Estimates, from a fitted model

# ML-estimated bulk modulus K [GPa]; ML-estimated Debye θ [kelvin]
AgH2Si3Se 29.2 256
H0.52Ga0.28Co6.32W0.88 (space group Pm-3m) 221 412
Mg0.92Fe0.08O 165 869
HfBeSeS2 52 268
SmNi0.78As1.768P0.312 104 317
V2CdB2H6O12 (space group Pbca) 40.0 391
FeBrO 32.6 234
Mg3ZrBr6O20 29.5 303
YOs3.96Al0.04P12 192 513
CaAs12Ru4 130 358
CuSeO4 54 341
Ba2CaCu2(BiO4)2 65 300
SmO2 167 418
Sc1.87Zr0.1F2.13 85 476
Ti2In8Se 65 197
Mn2PdF8 29.9 287
Nd3Mo6SiN4 181 385
K2Mn0.95Ni0.05H2SF5 32.9 296
PtH 215 262
SrLiF3 79 470
KRu2Sn2 53 219
Al0.558Ga0.372O 115 547
Li2Cu(CO3)2 48.0 437
Mg3Ir4S9 104 293
La4Er3In2 43.8 164
GdCo2B2C (space group I4/mmm) 181 486
KYO2 85 463
CeGeO4 171 438
BiS 40.1 165
TiCdB 132 461
SrMg(GeO3)2 (space group C2/c) 99 464
Nd1.96Pr0.04O3 137 356